Surrogate-model predictions

compound & symmetry & system & functional & remark & result \\
\hline
beta-Si3N4 & P63/m & interstitial Mn next to interstitial O & ML-predicted HSE06 & shallow levels aren't counted & transition level below conduction band (+2/+1) 4.98 eV \\
rutile TiO2 & P42/mnm & Be–Li defect pair (Be_{Ti}–Li_{i}) & ML-predicted HSE06 & shallow levels aren't counted & transition level below conduction band (+1/-1) 2.71 eV \\
bixbyite In2O3 & Ia-3 & Cl on O's site next to Fe on In's site & surrogate HSE06 & shallow levels aren't counted & transition level below conduction band (+1/0) 0.77 eV \\
beta-Ga2O3 & - & vacancy–Na defect pair (V_{O}–Na_{i}) & surrogate HSE06 & shallow levels aren't counted & transition level below conduction band (+3/+1) 1.78 eV \\